According to ML-r2SCAN+rVV10, rhombohedral Ca2Hf (R-3m) has a reflectance at a wavelength of 450 nm of 55.8 %.